ML-r²SCANh predicts that Tl2RuO3 in #147 has a static dielectric constant κ of 14.
ML-r2SCAN gives Ta3W in #225 an αV/3 at 300 K of 6 10⁻⁶/K.
ML-r2SCAN predicts that Cs2NaInGaAs9 in P21/c has an ε∞ of 7.6.
ML-r2SCAN predicts that Na3Li3Hg2F14 in P1 has an electron band mass of 16 mₑ.
ML-r2SCAN predicts that a TlYNbO2(0 0 1) slab in #139 has a workfunction of 4.3 eV.
ML-PBEsol gives NiZnP in #129 a bulk modulus of 139 GPa.
ML-r2SCAN gives CaSr2Al6 in #38 a formation energy of -0.3 eV atom⁻¹.
ML-LDA gives a BaIn3(1 1 0) slab in #221 a workfunction of 3.5 eV.
ML-RPBE gives a Ni3SiTe2(0001) slab in #194 a CO adsorption energy using the revised PBE functional of Hammer, Hansen and Nørskov of 0.0 eV.
ML-HSE06 gives NaYCr2O8 in #129 an ε∞ of 3.4.
ML-r²SCAN with hybrid band edges predicts that amorphous Zr0.7Y0.3O1.85 on 4H-SiC (remark: a learned potential made the glass; this method failed a lab check) has a conduction-edge offset (Zr0.7Y0.3O1.85 minus 4H-SiC) of 0.3 eV.
ML-r2SCAN predicts that the amorphous HfO2/largely disordered VZr interface, interfacial oxygen 4.5 nm⁻² (remark: a learned potential made the glass; this method failed a lab check) has an effective metal work function of 3.5 eV.
ML-r²SCAN+rVV10 gives amorphous zirconium-antimony-tellurium-selenium (8 at.% Zr, 14 at.% Sb, 27 at.% Te and 51 at.% Se) (remark: a learned potential made the glass) a modulus of elasticity in tension of 21 GPa.
ML-r2SCAN gives the (Si_Ta + Ta_Si) defect complex in RbSi3TaO9 in #188 (charge: 0) a ΔE for site exchange of a nearby atom pair of 2.5 eV.
ML-r2SCAN predicts that TiCuRhSn in #216 has a bulk modulus of 169 GPa.
ML-r2SCAN gives NaRhS2 in #160 an electron band mass of 0.5 mₑ.